Calculated results with some random noise added

approximate HSE06 gives the Sc_Hf-Ti_Hf complex in polar orthorhombic HfO2 (remark: the host may rearrange around Sc_Hf–Ti_Hf(+2); the host may rearrange around Sc_Hf(+1)) a fixed-charge binding energy (q = +2) of 0.01 eV.